Machine-learning estimates for real and hypothetical materials (not first-principles results)

Pm-3m MgAg(110) on I4/mmm Rb2HgO2(001) | ML-r2SCAN+rVV10 (remark: this method failed a lab check) | interfacial work of separation 0.22 J/m²
amorphous SiO2/HfO2 with a mixed-oxide dipole layer (50% B, 50% Pa, 3.6×10¹⁴ cations/cm²) | ML-r2SCAN (remark: a learned potential made the glass; this method failed a lab check; the HfO2 is largely crystalline) | Vth shift -0.238 V
TlBaBi [F-43m] | ML-r2SCAN | r2SCAN high-frequency relative permittivity 21.2
NaGaSi [P4/nmm] | ML-r2SCAN | resistivity ρ at 300 K 55 μΩ·cm
(Ta2O5)0.39(Y2O3)0.34(La2O3)0.27 glass | ML-r2SCAN (remark: a learned potential made the glass) | estimated energy gap including band tails 4.01 eV
P-3m1 ZrS2(0001) on P4mm PbTiO3(100) | ML-r2SCAN+rVV10 (remark: this method failed a lab check) | interfacial work of separation 0.44 J/m²
VSiP [C2/m], neutral vacant Si site (Va_{Si}), silicon-rich environment | ML-r2SCAN | defect formation energy 1.25 eV
ordered Ga0.5Al0.5As [Pmc2_1], vacant As site (VAs) | ML-HSE06 (remark: further charges may be stable) | trap level Et − Ev (+1/0) 0.99 eV
c-boron nitride, C on the N site (CN) | ML-DD-RSH-CAM (remark: further charges may be stable) | trap level Et − Ev (0/−1) 1.58 eV
Sc5Si3 [I4/mcm], (102)-oriented surface | ML-PBEsol | surface energy 1.55 J/m²
La3Lu3Sb2O14 [P-1] | ML-r2SCAN | estimated band gap 3.92 eV
interface of Cd0.4375Mg0.5625S0.9375Se0.0625 with InSb, strained to InP (001) | ML-HSE06 + SOC (remark: this method failed a lab check) | band offset VBM(Cd0.4375Mg0.5625S0.9375Se0.0625) − VBM(InSb) -2.49 eV